Machine-learning estimates, not calculations

cubic YIr2(110) on top of cubic Y2O3(110) | surrogate r²SCAN+rVV10 (remark: this method failed a lab check: work of separation) | interfacial work of separation: 1.9 J m-2
rhombohedral Pt3Te4(0001) on top of cubic Nb3Au(100) | surrogate r²SCAN+rVV10 | interfacial work of separation: 2.2 J m-2
Pd(111) on PdSi(011) (MnP structure) | surrogate r²SCAN+rVV10 (remark: this method has passed no lab check, and failed one on pairs that react) | interfacial work of separation: 3.8 J m-2
tetragonal InBi(001) on top of cubic YSb(100) | surrogate r²SCAN+rVV10 | interfacial work of separation: 0.5 J m-2
tetragonal CoSn2(101) on top of monoclinic YNbO4(010) | surrogate r²SCAN+rVV10 (remark: this method failed a lab check: work of separation) | interfacial work of separation: 0.4 J m-2
Fm-3m SrS(100) on P63mc CuI(10-10) | surrogate r²SCAN+rVV10 | interfacial work of separation: 0.5 J m-2
hexagonal Mo2GaC(0001) on top of tetragonal Cu2S(100) | surrogate r²SCAN+rVV10 (remark: this method failed a lab check: work of separation) | interfacial work of separation: 2.6 J m-2
cubic ZrMo2(111) on top of cubic Ir(100) | surrogate r²SCAN+rVV10 | interfacial work of separation: 6.6 J m-2
hexagonal ScB2(0001) on top of cubic ZrB12(111) | surrogate r²SCAN+rVV10 | interfacial work of separation: 7.6 J m-2
cubic Ni(110) on top of cubic Co(111) | surrogate r²SCAN+rVV10 | interfacial work of separation: 3.9 J m-2
monoclinic Pt5Se4(001) on top of rhombohedral NaScO2(10-14) | surrogate r²SCAN+rVV10 (remark: this method failed a lab check: work of separation) | interfacial work of separation: 0.5 J m-2
cubic ZrW2(110) on top of tetragonal W2B(001) | surrogate r²SCAN+rVV10 | interfacial work of separation: 5.8 J m-2